Estimated by a model fitted to DFT

With estimated r2SCAN, we obtain for Si-site Cr with an adjacent Si vacancy, q = 0 in SiC (3C) an energy barrier for diffusion (excluding formation) of 5.11 eV.
With ML-predicted HSE06, we obtain for the Be_Zn-Cu_Zn complex in wurtzite ZnO (space group P63mc) a binding energy for Be_Zn(0) + Cu_Zn(+1) → Be_Zn–Cu_Zn(+1) of 0.13 eV.
Calculations on a complex of Re replacing a Ga atom and a F interstitial in zinc-blende GaP with estimated HSE06 (remark: shallow levels aren't counted) yield a location of ε(0/-1) above the valence band edge of 1.31 eV.
Calculations on B at a site normally held by Ge adjacent to an interstitial C atom in germanium with surrogate HSE06 (remark: shallow levels aren't counted) yield a ε(0/-1) above the valence band maximum of 0.52 eV.